Surrogate-model predictions for real and hypothetical materials (not calculations)

## Pca21 HfO2(100) on P-3m1 Ge2As2Sn5(0001)
ML-r²SCAN+rVV10 results
remark: this method failed a lab check
work of interfacial separation: 0.46 J/m2